compound, functional, remark, result
Lu₂Ge₂O₇/4H-SiC stack, ML-r2SCAN with hybrid band edges, a learned potential made the glass; this method failed a lab check, conduction band step from 4H-SiC to Lu₂Ge₂O₇ 0.1 eV
Sm₀.₇Al₀.₃O₁.₅/Ge stack, ML-r2SCAN with hybrid band edges, a learned potential made the glass; this method failed a lab check; 4f levels left out, conduction band step from Ge to Sm₀.₇Al₀.₃O₁.₅ 2.7 eV
In₂Zn₂O₅/1L-MoSe₂ stack, ML-r2SCAN with hybrid band edges, a learned potential made the glass; this method failed a lab check, conduction band step from MoSe₂ to In₂Zn₂O₅ -0.9 eV
Hf₀.₉Ho₀.₁O₁.₁₉N₀.₅₁/Si stack, ML-r2SCAN with hybrid band edges, a learned potential made the glass; this method failed a lab check; 4f levels left out, conduction band step from Si to Hf₀.₉Ho₀.₁O₁.₁₉N₀.₅₁ 1.1 eV